Zr₃InC (Cmcm)
functional: ML-r²SCAN
interband imaginary permittivity ε″ at 1.25 eV: 16.9

Zr5Ru4Be (P4/mmm)
functional: ML-r²SCAN
interband imaginary permittivity ε″ at 1.25 eV: 32.2

Ca₂Cu₄As₃P (P4̄m2)
functional: ML-r²SCAN
interband imaginary permittivity ε″ at 1.25 eV: 7.8

Mn4AlNi18Pd (Pm)
functional: ML-r²SCAN
interband imaginary permittivity ε″ at 1.25 eV: 30.0